Formula & Symmetry & Theory & Result \\
\hline
Ac2LaCl3O3 & #83 & ML-r2SCAN & m_h* 2.6 m₀ \\
HfZrSn2Te6 & #148 & ML-r2SCAN+rVV10, without spin-orbit coupling, averaged at 300 K, over all directions & average effective mass of holes 0.32 m₀ \\